Task: estimate the ML model of the study of adsorption in HSE06+D4 (starting from r2SCAN's structures) result for the (210) surface of Ti2MoMn in Fm-3m.
Answer: HSE06-D4 E$_{ad}$ of H -1.11 eV

Task: estimate the ML-r2SCAN+rVV10 result for YH$_{2}$ (111) [Fm$\bar{3}$m] deposited on InPS$_{4}$ (100) [I$\bar{4}$] (remark: this method failed a lab check).
Answer: work of interfacial separation 1.32 J/m^2

Task: estimate the ML-r2SCAN, quasi-harmonic to first order result for Ni1 Zn3 in No. 146.
Answer: direction-averaged linear expansion coefficient α$_{L}$(300 K) computed with the r2SCAN functional 17.1 ppm/K

Q: What does ML-HSE06 give for LaV2In2SCl7 in P-1?
A: The predicted band-gap energy is 3.02 eV.

Q: What does ML-r2SCAN give for the (301) surface of NiPdAl2 in I4/mmm?
A: The work function φ is 4.80 eV.

Q: What does ML-r2SCAN give for a (001)-oriented Cu3 Fe2 Pt4 surface in No. 12?
A: The work function φ is 4.87 eV.

Q: What does ML-r2SCAN with HSE06's shift give for amorphous Zn51Al49 oxide (remark: a learned potential made the glass; this method failed a lab check)?
A: The predicted optical gap E$_{opt}$ from Tauc extrapolation is 3.49 eV.

Q: What does ML-r2SCAN give for Ge2TaAu in Cm?
A: The bulk modulus is 139 GPa.

Q: What does ML-G0W0 with spin-orbit coupling give for YSc2BiTe6 in R3m?
A: The predicted band-gap energy is 1.35 eV.

Task: estimate the ML-r2SCAN result for BaLu2Hf4S12 in C2/m.
Answer: bulk modulus 32.9 GPa

Q: What does ML-r2SCAN give for La7Al32Cu6Ag6Pd18 in P1?
A: The shear modulus μ is 51 GPa.

Q: What does ML-HSE06+SOC give for the interface of InPSb (Sb fraction 0.4375) with InAlAs (In fraction 0.4375) on GaAs(001) (remark: this method failed a lab check)?
A: The conduction band offset E$_{c}$(In$_{0.4375}$Al$_{0.5625}$As) − E$_{c}$(InP$_{0.5625}$Sb$_{0.4375}$) is 0.46 eV.

Task: estimate the ML-r2SCAN result for B4 Fe1 Pr1 in No. 139.
Answer: electron-phonon resistivity at 300 K 52 μΩ-cm

Task: estimate the ML-r2SCAN result for Br6 Ca3 O1 in No. 147.
Answer: high-frequency dielectric constant 3.10

Q: What does ML-r2SCAN+rVV10 give for Bi1 Na1 S3 Sn1 in No. 156?
A: The effective mass of holes is 0.90 mₑ.

Q: What does an ML model of the study of adsorption in HSE06 (starting from r2SCAN's structures) give for a (101)-oriented As3 Ge1 Na5 surface in No. 62?
A: The ΔE_S* (HSE06) is -0.77 eV.

Task: estimate the ML-r2SCAN result for a (201)-oriented Au4 Ca5 Rh1 surface in No. 123.
Answer: work function φ 2.87 eV

Task: estimate the ML-r2SCAN result for a crystalline Hf$_{3}$AlN$_{4}$/Al$_{2}$O$_{3}$ stack (remark: a learned potential made the glass).
Answer: work of separation W$_{sep}$ without relaxation 1.60 J/m^2

Q: What does ML-r2SCAN give for amorphous In76Sc24 oxide (remark: a learned potential made the glass)?
A: The static relative permittivity is 17.0.

Q: What does ML-r2SCAN give for Mn2NbFe6B2As5 in P3m1?
A: The shear modulus μ is 62 GPa.

Q: What does ML-r2SCAN give for Au4 C2 N1 Ti4 in No. 191?
A: The electron-phonon resistivity at 300 K is 32.6 μΩ-cm.

Task: estimate the ML-HSE06+SOC result for In0.9375Ga0.0625Sb/In0.8125Al0.1875Sb on GaSb(110) (remark: this method failed a lab check).
Answer: conduction band offset E$_{c}$(In$_{0.8125}$Al$_{0.1875}$Sb) − E$_{c}$(In$_{0.9375}$Ga$_{0.0625}$Sb) 0.19 eV

Task: estimate the ML-r2SCAN+rVV10 result for B7 H17 N1 O2 Si1 in No. 4.
Answer: conduction-band effective mass 4.5 mₑ

Task: estimate the ML-r2SCAN result for rhodium dissolved at low concentration in Re (rhenium) in No. 194.
Answer: enthalpy of solution from the pure element -0.47 eV

Task: estimate the ML-HSE06+SOC result for In0.4375Ga0.5625P/GaAs0.6875P0.3125 on InP(001) (remark: this method failed a lab check).
Answer: conduction band offset E$_{c}$(GaAs$_{0.6875}$P$_{0.3125}$) − E$_{c}$(In$_{0.4375}$Ga$_{0.5625}$P) -0.13 eV

Q: What does ML-r2SCAN give for Ag1 Au1 Ga1 Zr1 in No. 99?
A: The plasma frequency is 4.89 eV.

Q: What does ML-r2SCAN give for a (010)-oriented Co2 In3 Y7 surface in No. 65?
A: The work function φ is 3.33 eV.

Task: estimate the ML model of the study of adsorption in HSE06 (starting from r2SCAN's structures) result for a (011)-oriented Pt1 V1 surface in No. 51.
Answer: ΔE_N* (HSE06) -1.61 eV

Task: estimate the ML-RPBE result for a (211)-oriented B2 Co5 Mn1 Pa2 surface in No. 127.
Answer: carbon adsorption energy calculated with the RPBE functional 1.24 eV

Q: What does ML-r2SCAN give for La3Rh2AgSc3 in P-62m?
A: The shear modulus μ is 16.0 GPa.

Q: What does ML-r2SCAN give for NpH4CsF2 in Pnma?
A: The high-frequency dielectric constant is 3.16.

Task: estimate the ML-r2SCAN and r2SCAN+rVV10 result for KBa2SnS4F in I4/mcm.
Answer: high-frequency dielectric constant 4.26